| Formula | Symmetry | Case | Method | Remark | Result |
|---|---|---|---|---|---|
| K5Ca2TlGa4Se6S8 | Pca21 | - | ML-G0W0 with spin-orbit coupling | - | estimated band gap 2.73 eV |
| AlGaAs2(110)–LaTe interface | - | - | ML-r²SCAN | - | interfacial energy 0.30 J/m2 |
| FeNbC2 | R-3m | neutral Fe vacancy, Fe-rich | ML-r²SCAN | - | defect formation energy 1.66 eV |
| GdN | P6cc | (11-20) surface plane | ML-r²SCAN | - | ionization potential (IP) 2.82 eV |
| W(110) (Im-3m)/ScNiSb(110) (F-43m) stack | - | - | ML-r2SCAN+rVV10 | this method failed a lab check | work per unit area to separate the interface into two free surfaces 3.57 J/m2 |
| BaCaZnTe3 | Pnma | (120) surface plane | ML-r2SCAN+rVV10 | - | surface energy 0.51 J/m2 |
| CuMgV2O6 | P21/c | - | ML-r2SCAN+U | - | rigidity modulus 60 GPa |
| Zr5AlVRuAu3 | Cmmm | (201) surface | ML-r²SCAN | - | work function φ 3.98 eV |